We used a machine-learned model to estimate what the named method would give for every value below; these are not calculations or measurements. Some random noise has been added.

For In at a site normally held by Ge sitting between the TaSi2 film and the Ge(111) surface (remark: an idealized interface), ML-estimated r2SCAN gives the dopant segregation energy as -0.2 eV.
Q: What is the ML-estimated r2SCAN best-site segregation energy for a single Ga atom replacing Si at the junction of EuSi2 and Si(110) (remark: an idealized interface)? A: -1.0 eV.
Based on ML-estimated r2SCAN, the segregation energy (negative when the best interface site is more stable than a site inside the semiconductor) for an interstitial Cu atom in the interfacial region of Al (fcc)/Si(001) (remark: an idealized interface) is estimated at about -1.6 eV.
Estimated solute segregation energy (energy with the dopant at its preferred interface site less that with it in the semiconductor) for S at a site normally held by Si located at the SiGe(110)/GdSi boundary (remark: an idealized interface) (ML-estimated r2SCAN): -4.9 eV.
The ML-estimated r2SCAN prediction for the minimum segregation energy (interface minus semiconductor interior, at the most favourable site) of an extra B atom between lattice sites sitting between the PtSi film and the Ge(110) surface (remark: an idealized interface) is -2.5 eV.
For the segregation energy (minimum dopant energy over interface sites minus its energy within the semiconductor) for the Pd interstitial where WSi2 meets Si(001) (remark: an idealized interface), the ML-estimated r2SCAN value is -1.6 eV.
The table lists the ML-estimated r2SCAN segregation energy per dopant atom for Mg on Si(001) with interstitial Hf at the interface (remark: an idealized interface) as -1.2 eV.
What does ML-estimated r2SCAN give for the segregation energy (negative when the best interface site is more stable than a site inside the semiconductor) of the Hf_i defect at the interface of amorphous Zr0.7La0.3O1.85 on Si(001) (remark: an idealized interface; a learned potential made the glass)? -2.9 eV.
For P on the Si sublattice placed at the Lu-on-Si(111) interface (remark: an idealized interface), the minimum segregation energy (interface minus semiconductor interior, at the most favourable site) expected from ML-estimated r2SCAN is -1.2 eV.
Evaluating the bulk-to-interface transfer energy (dopant energy at the best interface site minus that in the semiconductor) for an interstitial Pd atom at the boundary between Si(001) and a film of amorphous HfSiO4 (remark: an idealized interface; a learned potential made the glass) with ML-estimated r2SCAN gives about -0.2 eV.
Estimated dopant segregation energy (positive if the dopant prefers the semiconductor interior to every interface site) for Pd2Ge on SiGe(001) with the In_Si substitutional defect at the interface (remark: an idealized interface) (ML-estimated r2SCAN): about -0.89 eV.
ML-estimated r2SCAN | the RhGa (relaxed from COD 1540930)/SiGe(110) interface with S at an interstitial site (remark: an idealized interface) | interface segregation energy | -2.4 eV
The entry for the Cl_i defect at the Ge(111) face beneath a layer of TiAl3 (remark: an idealized interface) records the ML-estimated r2SCAN bulk-to-interface transfer energy (dopant energy at the best interface site minus that in the semiconductor) as -2.44 eV.
The ML-estimated r2SCAN data give the segregation energy (negative when the best interface site is more stable than a site inside the semiconductor) for Cl at an interstitial site at the SiGe(110) face beneath a layer of NbSi2 (remark: an idealized interface) as -3.3 eV.
For reference, the ML-estimated r2SCAN segregation energy for the Sn-on-Si substitution located at the Si(110)/VSi2 boundary (remark: an idealized interface) is -0.5 eV.
For Ru at an interstitial site where amorphous TiZrO4 meets Ge(001) (remark: an idealized interface; a learned potential made the glass), we find the ML-estimated r2SCAN segregation energy (dopant energy at the best interface site minus that inside the semiconductor) to be -1.07 eV.
With ML-estimated r2SCAN, the interfacial segregation energy (energy at the preferred interface site, taking the semiconductor interior as zero) for an interstitial Mn atom at the SiGe(001) face beneath a layer of Er5Si3 (remark: an idealized interface) is -2.22 eV.
